YAuO₃ (space group Pbcm, orthorhombic)
functional: ML-r²SCAN
effective mass of electrons: 2.8 m₀

Ni–Al–Nb–Ta glass (60 at.% Ni, 25 at.% Al, 10 at.% Nb and 5 at.% Ta)
functional: ML-r²SCAN
remark: a learned potential made the glass; the modulus is about 15% above a fully relaxed glass's
Young's modulus E: 136 GPa

LaPd₃ (111) [Pm3̄m]/LaP (100) [Fm3̄m]
functional: ML-r2SCAN+rVV10 with HSE06 band edges
remark: this method failed a lab check
n-type barrier height: -0.39 eV

PbO (space group P4/nmm, tetragonal), thallium substituting for lead
functional: ML-DD-RSH-CAM
remark: further charges may be stable
(-/0) charge transition level above the VBM: 0.66 eV

Si₁₁H₁₂O₂ (space group P1̄, triclinic)
functional: ML-HSE
predicted band gap: 3.19 eV

TbCuO2 (space group R-3m), Cu migration by the vacancy mechanism, charge: 2, path: the easiest
functional: ML-HSE06 on a learned potential's paths
activation barrier for hopping: 1.50 eV

Al with In in solid solution (400 K)
functional: ML-r²SCAN
intergranular segregation free energy: -0.52 eV

orthorhombic CdP₂
functional: ML-r²SCAN
high-frequency dielectric constant ε∞: 8.8

Y₅Ti₂AlSi₂As (space group P6₃/mmc, hexagonal)
functional: ML-r²SCAN
average linear thermal expansion coefficient at 300 K: 9.8 ppm/K

Pt (100) [Fm3̄m]/BaS₃ (001) [P4̄2₁m]
functional: ML-r2SCAN+rVV10 with HSE06 band edges
remark: this method failed a lab check
n-type barrier height: 1.13 eV

MnCo6In (space group P4/mmm)
functional: ML-r²SCAN
shear modulus: 69 GPa

amorphous Se oxynitride with 17% N
functional: an ML model of a learned potential
mass density: 3.77 g/cm³

InSbSe₃ (space group Pnma, orthorhombic), (103) surface plane
functional: ML-r²SCAN
VBM depth below vacuum: 5.69 eV

Cs₂SbPS₃O₃ (space group P1̄, triclinic)
functional: ML-r²SCAN
hole effective mass mh*: 10.4 m₀

amorphous Zr33Si28Hf21La18 oxide
functional: ML-r2SCAN+rVV10
remark: a learned potential made the glass
Young's modulus E: 103 GPa

Al (space group P6₃/mmc, hexagonal), Mn at infinite dilution
functional: ML-r²SCAN
impurity solution energy relative to its pure element: -0.52 eV

amorphous SiO₂/HfO₂ with a mixed-oxide dipole layer (75% Tb, 25% B)
functional: ML-r²SCAN
remark: a learned potential made the glass; this method failed a lab check; the HfO2 is largely crystalline
Vth change: -0.330 V

KRe(N2HS2)(CN)2 (space group P21/c)
functional: ML-r2SCAN+rVV10
predicted band gap: 1.52 eV

TaN-terminated ε-Fe2N-type Ta₂N (112̄1)/Ca (111) interface
functional: ML-r2SCAN+rVV10
remark: this method failed a lab check
work of separation W_sep: 2.03 J m-2

Co₃Cd gate on a-Al₂O₃
functional: ML-r²SCAN
remark: a learned potential made the glass
work of separation W_sep without relaxation: 0.67 J m-2

NbRh₃/GaP (001) stack
functional: ML-r²SCAN
interfacial energy per unit area (γ_int): 0.29 J m-2

amorphous As10Ge7Te83
functional: ML-r2SCAN+rVV10
remark: a learned potential made the glass
Young's modulus E: 19.1 GPa

Mg4Cu2Ge5 (space group P2/m)
functional: ML-r²SCAN
formation energy: -0.04 eV per atom

Co4PdS8 (space group C2/m)
functional: ML-r²SCAN
predicted band gap: 0.00 eV

bilayer Sr3Co2O5Br2
functional: ML-r2SCAN+rVV10
remark: this method failed a lab check
ideal work of separation: 0.315 J m-2

Mg7Zn3F20 (space group Pmn21)
functional: ML-r²SCAN
hole effective mass mh*: 13.3 m₀

monolayer Sb2Te3 on NiSi2(111)
functional: ML-r2SCAN+rVV10 with HSE06 band edges
remark: this method failed a lab check
n-type barrier height: -0.16 eV

Ca2Ag3In5 (space group Cm)
functional: ML-r²SCAN
predicted band gap: 0.00 eV

junction between Ga₀.₁₂₅In₀.₈₇₅As and In₀.₄₃₇₅Al₀.₅Ga₀.₀₆₂₅As grown on In₀.₃₇₅Al₀.₆₂₅As(001)
functional: ML-HSE06 with spin–orbit coupling
remark: this method failed a lab check
VBO (In₀.₈₇₅Ga₀.₁₂₅As relative to In₀.₄₃₇₅Al₀.₅Ga₀.₀₆₂₅As): 0.42 eV

amorphous Al-Si-O-N (cation ratio Al:Si = 54:46, N/(N+O) = 0.42)
functional: ML-r2SCAN with HSE06's shift
remark: a learned potential made the glass; this method failed a lab check
predicted Tauc gap: 5.08 eV

Pr3Lu3ScBiI8O8 (space group P1), at 300 K
functional: ML-r²SCAN
phonon thermal conductivity of the isotopically pure crystal: 1.32 W m-1 K-1

PdSi (011) [Pnma]/Sb₂TeSe₂ (0001) [R3m]
functional: ML-r2SCAN+rVV10 with HSE06 band edges
remark: this method failed a lab check
n-type barrier height: -0.24 eV